Machine-learning estimates, not calculations

According to estimated r2SCAN+rVV10, Fm-3m YSb(100) on Fd-3m Pd13Te3(100) has a work of separation of 2.58 J/m². According to estimated r2SCAN+rVV10, Fm-3m Rh2P(110) on I-42d CuGaSe2(110) (remark: this method failed a lab check: work of separation) has a work of separation of 1.74 J/m².